# Estimates from a network trained on simulations for materials that may not exist

With ML-r²SCAN, we obtain for Mo19Si5B16 (Pmm2) a compression modulus of 299 GPa.
With ML-r²SCAN+D4, we obtain for Ti9Cu6Ge3S10 (P4/mbm) a compression modulus of 120 GPa.
Calculations on CaCo2In5 (Immm) with ML-r²SCAN yield a compression modulus of 60 GPa.
With ML-r²SCAN+rVV10, we obtain for Ta2IrTe4 (P21/c) a compression modulus of 45 GPa.